Estimates for ideal, clean interfaces

crystal & functional & remark & result \\
\hline
Pnnm Ti2Se(010) on R-3m PtTe(0001) & ML-estimated r²SCAN+rVV10 & - & work per unit area to separate the interface into two free surfaces 1.65 J/m² \\
TiIr$_3$(110) deposited on NaCl(100) & ML-estimated r²SCAN+rVV10 & this method failed a lab check: work of separation & work per unit area to separate the interface into two free surfaces 0.64 J/m² \\
YB$_6$(110) deposited on Mo$_3$Al$_2$C(110) & ML-estimated r²SCAN+rVV10 & - & work per unit area to separate the interface into two free surfaces 3.85 J/m² \\
I41/amd WB(001) on P6/mmm ThNi2(10-10) & ML-estimated r²SCAN+rVV10 & - & work per unit area to separate the interface into two free surfaces 4.25 J/m² \\
BaGeF$_6$(10$\bar{1}$0) deposited on LuTaO$_4$(010) & ML-estimated r²SCAN+rVV10 & - & work per unit area to separate the interface into two free surfaces 0.52 J/m² \\
Cu$_2$CdSiSe$_4$(110) deposited on Ba$_3$P$_{14}$(010) & ML-estimated r²SCAN+rVV10 & - & work per unit area to separate the interface into two free surfaces 0.62 J/m² \\
AuSn(10$\bar{1}$0) deposited on Ni$_3$Si(111) & ML-estimated r²SCAN+rVV10 & - & work per unit area to separate the interface into two free surfaces 2.17 J/m² \\
Fm-3m ThGe(100) on R-3m Bi3Se4(0001) & ML-estimated r²SCAN+rVV10 & - & work per unit area to separate the interface into two free surfaces 1.14 J/m² \\
AlP(100) deposited on CaCd$_2$Sb$_2$(0001) & ML-estimated r²SCAN+rVV10 & - & work per unit area to separate the interface into two free surfaces 1.08 J/m² \\
TaB(001) deposited on cubic C(111) & ML-estimated r²SCAN+rVV10 & this method failed a lab check: work of separation & work per unit area to separate the interface into two free surfaces 5.91 J/m² \\
RbN$_3$(001) deposited on CoO(100) & ML-estimated r²SCAN+rVV10 & - & work per unit area to separate the interface into two free surfaces 0.6 J/m² \\
Zr(0001) deposited on Ta(110) & ML-estimated r²SCAN+rVV10 & - & work per unit area to separate the interface into two free surfaces 4.17 J/m² \\
Pt$_2$Si(100) deposited on Al(111) & ML-estimated r²SCAN+rVV10 & - & work per unit area to separate the interface into two free surfaces 3.04 J/m² \\
P6/mmm YSi2(11-20) on R-3m KErS2(0001) & ML-estimated r²SCAN+rVV10 & this method failed a lab check: work of separation & work per unit area to separate the interface into two free surfaces 0.37 J/m² \\
La$_2$SiO$_5$(100) with a CuAu(101) overlayer & ML-estimated r²SCAN+rVV10 & this method failed a lab check: a work of adhesion's change between two substrates & reversible work per unit area to separate the interface into two free surfaces 0.92 J/m² \\
F-43m AlAs(100) on I4/m Ba2CaWO6(110) & ML-estimated r²SCAN+rVV10 & - & work per unit area to separate the interface into two free surfaces 1.9 J/m² \\
Nb$_2$AlC(0001) deposited on AlAs(111)B & ML-estimated r²SCAN+rVV10 & this method failed a lab check: work of separation & work per unit area to separate the interface into two free surfaces 3.52 J/m² \\
P213 RhSi(100) on R-3m MgCN2(01-12) & ML-estimated r²SCAN+rVV10 & this method failed a lab check: work of separation & work per unit area to separate the interface into two free surfaces 0.63 J/m² \\
Pm-3n V3Si(110) on Fm-3m KBr(110) & ML-estimated r²SCAN+rVV10 & this method failed a lab check: work of separation & work per unit area to separate the interface into two free surfaces 0.91 J/m² \\
PtSn(10$\bar{1}$1) deposited on Bi$_2$Te$_2$Se(0001) & ML-estimated r²SCAN+rVV10 & this method failed a lab check: work of separation & work per unit area to separate the interface into two free surfaces 0.97 J/m² \\
Bi$_2$Ru$_2$O$_7$(100) deposited on Bi$_2$Ir$_2$O$_7$(100) & ML-estimated r²SCAN+rVV10 & - & work per unit area to separate the interface into two free surfaces 3.02 J/m² \\
LaPt$_2$(110) deposited on Os(0001) & ML-estimated r²SCAN+rVV10 & - & work per unit area to separate the interface into two free surfaces 3.76 J/m² \\
tungsten carbide-type TaN(10$\bar{1}$0) with a Sc(0001) overlayer & ML-estimated r²SCAN+rVV10 & this method has passed no lab check, and failed one on pairs that react & reversible work per unit area to separate the interface into two free surfaces 3.92 J/m² \\
Y$_2$Si$_2$O$_7$(110) with a Ru(0001) overlayer & ML-estimated r²SCAN+rVV10 & this method failed a lab check: a work of adhesion's change between two substrates & reversible work per unit area to separate the interface into two free surfaces 1.08 J/m² \\
PdCu$_3$(110) deposited on RbLuO$_2$(10$\bar{1}$4) & ML-estimated r²SCAN+rVV10 & this method failed a lab check: work of separation & work per unit area to separate the interface into two free surfaces 1.2 J/m² \\
ThO$_2$(111) with a Ca(111) overlayer & ML-estimated r²SCAN+rVV10 & this method failed a lab check: a work of adhesion's change between two substrates & reversible work per unit area to separate the interface into two free surfaces 0.98 J/m² \\
Ag(111) deposited on CoSi$_2$(111) & ML-estimated r²SCAN+rVV10 & - & work per unit area to separate the interface into two free surfaces 2.21 J/m² \\
P63/mmc Ti(0001) on F-43m ZnS(110) & ML-estimated r²SCAN+rVV10 & this method failed a lab check: work of separation & work per unit area to separate the interface into two free surfaces 2.66 J/m² \\
Y$_4$C$_5$(010) deposited on Cr$_3$Si(111) & ML-estimated r²SCAN+rVV10 & - & work per unit area to separate the interface into two free surfaces 4.64 J/m² \\
R-3 Mo3Te4(10-11) on Cmcm HfSi2(010) & ML-estimated r²SCAN+rVV10 & - & work per unit area to separate the interface into two free surfaces 1.75 J/m² \\
P21/m HfSe3(001) on I4/mmm K2HgO2(001) & ML-estimated r²SCAN+rVV10 & - & work per unit area to separate the interface into two free surfaces 0.28 J/m² \\
Y$_2$SiO$_5$(001) with a Ta(110) overlayer & ML-estimated r²SCAN+rVV10 & this method failed a lab check: a work of adhesion's change between two substrates & reversible work per unit area to separate the interface into two free surfaces 1.35 J/m² \\